Estimated by a model fitted to DFT

* Ba3SnO (100) on top of In (001): ML-predicted r2SCAN+rVV10 work of separation 1.29 J/m²
* Pm-3m FeNi3(110) on R-3m RbNdSe2(10-11): ML-predicted r2SCAN+rVV10 (remark: this method failed a lab check: work of separation) work of separation 1.29 J/m²
* Sn (101) on top of ZnV2O6 (10-1): ML-predicted r2SCAN+rVV10 (remark: this method failed a lab check: work of separation) work of separation 0.61 J/m²
* CoAl (110) on top of Hf (0001): ML-predicted r2SCAN+rVV10 work of separation 4.41 J/m²
* BaHBr (001) on top of MgO (100): ML-predicted r2SCAN+rVV10 work of separation 0.27 J/m²
* TmTl (111) on top of PbI2 (0001): ML-predicted r2SCAN+rVV10 (remark: this method failed a lab check: work of separation) work of separation 1.12 J/m²
* OsAl2 (001) on top of ThSe2 (100): ML-predicted r2SCAN+rVV10 work of separation 0.99 J/m²
* Ag3PS4 (100) on top of Rb2PtS2 (011): ML-predicted r2SCAN+rVV10 work of separation 0.58 J/m²